Rough figures, taken from calculations and perturbed at random.

With exchange and correlation described by approximate dielectric-dependent hybrid with spin–orbit coupling, the CBO (second layer − the first layer) for the junction between PbZr$_{0.25}$Ti$_{0.75}$O$_3$ and KNbO$_3$ on a (001) GdScO$_3$ substrate (remark: this method failed a lab check: barrier for electrons) is -0.8 eV.
Approximate HSE06 with spin–orbit coupling VBO (first layer − the second layer) for InP/MgSe on InP(110): about 1.37 eV.
The metastable (2-/-) CTL above the VBM that approximate HSE06 assigns to the complex formed by an interstitial H atom and a N-site vacancy in β-Si$_3$N$_4$ is 4.12 eV.
In the approximate HSE06 description of the complex formed by Cd substituting for Ga and As substituting for N in Ga1 N1 (remark: As_N–Cd_Ga can rearrange into a lower defect), the pairing energy (positive means attraction) for (As$_\text{N}$-Cd$_\text{Ga}$)$^{-}$ formed from As$_\text{N}^{0}$ + Cd$_\text{Ga}^{-}$ is about -0.3 eV.
For P on N's site next to Sc on Ga's site in wurtzite GaN (P63mc), the pairing energy (positive means attraction) for neutral pair from neutral constituents expected from approximate HSE06 is about -0.1 eV.
Modelling Ba on Hf's site next to Si on Hf's site in monoclinic HfO2 (P21/c) (remark: the host may rearrange around Ba_Hf–Si_Hf(0)) with approximate PBE0, one finds that the (2-/0) CTL above the VBM is about 2.49 eV.
In approximate r2SCAN+rVV10 with HSE06 band edges, the CBO (film − the substrate) associated with the RbTmO$_2$ (0001)/BaSiF$_6$ (11-20) heterojunction (remark: 4f levels left out) is about 2.72 eV.
